{"compound": "ScRh₃(100)/CsO(011) junction", "method": "ML-r2SCAN+rVV10", "remark": "this method failed a lab check", "separation work [J/m2]": 0.57}
{"compound": "MgB₉N(011̄5)/RbIO₃(112̄0) junction", "method": "ML-r2SCAN+rVV10", "remark": "this method failed a lab check", "separation work [J/m2]": 2.51}
{"compound": "Zn₃P₂(100)/Bi₂SiO₅(100) junction", "method": "ML-r2SCAN+rVV10", "remark": "this method failed a lab check", "separation work [J/m2]": 1.32}
{"compound": "Ta₂Ni(211)/NaI(100) junction", "method": "ML-r2SCAN+rVV10", "remark": "this method failed a lab check", "separation work [J/m2]": 0.83}
{"compound": "Fm-3m SrSe(100) on P42/nmc ZrO2(101)", "method": "ML-r2SCAN+rVV10", "remark": "this method failed a lab check", "separation work [J/m2]": 0.66}
{"compound": "Mo₂C(010)/CuInO₂(011̄2) junction", "method": "ML-r2SCAN+rVV10", "remark": "this method failed a lab check", "separation work [J/m2]": 2.58}
{"compound": "TiB₂(101̄2)/GaP(110) junction", "method": "ML-r2SCAN+rVV10", "remark": "this method failed a lab check", "separation work [J/m2]": 2.65}
{"compound": "TaO₂(100)/BeS(110) junction", "method": "ML-r2SCAN+rVV10", "remark": "this method failed a lab check", "separation work [J/m2]": 0.86}
{"compound": "Ca₄P₂O(001)/body-centered cubic W(110) junction", "method": "ML-r2SCAN+rVV10", "remark": "this method failed a lab check", "separation work [J/m2]": 1.85}
{"compound": "Pmn21 WTe2(001) on Fm-3m K2PdCl6(111)", "method": "ML-r2SCAN+rVV10", "remark": "this method failed a lab check", "separation work [J/m2]": 0.30}
{"compound": "Al(100)/BaZnF₄(110) junction, fit 2", "method": "ML-r2SCAN+rVV10", "remark": "this method failed a lab check", "separation work [J/m2]": 0.72}
{"compound": "TlI(010)/GeSe(100) junction", "method": "ML-r2SCAN+rVV10", "remark": "this method failed a lab check", "separation work [J/m2]": 0.33}